Estimates, from a fitted model

For each compound: ML-estimated Debye temperature Θ_D [K]; ML-estimated bulk modulus [GPa]; ML-estimated volume per atom [Å³ per atom]
TaSe1.8S0.2 is 200 50 22
La$_{2}$Pd$_{2}$O$_{7}$ [Fd-3m] is 430 170 13.0
YAlO$_{2}$ is 470 120 13.7
NaSb2 [Fd-3m] is 170 25 31
SbMo$_{3}$ is 370 210 16.6
FeSn$_{3}$ is 260 78 21
Cu$_{4}$La$_{3}$Ge$_{4}$ is 330 90 19.8
Na2ZrTe3 is 180 24 30
NiAgSb2 is 230 80 19.9
Ba3Co2O6 is 300 100 15.6
Ba$_{3}$BAs$_{3}$ is 190 30 32
Ta$_{0.94}$Zr$_{0.06}$ is 260 200 18.4
TbOs2 is 260 220 17.9
SRuCl [Pmmn] is 250 38 19.1
Ni0.98N0.02As is 330 120 14.1
Rh$_{13}$Sn is 430 260 14.1